{"formula": "Mo3Nb3Ge2B", "sg": "P-62m, no. 189", "xc": "ML-DFT (r2SCAN)", "shear modulus G [GPa]": 108}
{"formula": "ScH2 on an AlN (000-1) substrate", "xc": "ML-DFT (r2SCAN)", "interface energy [J m-2]": 1.64}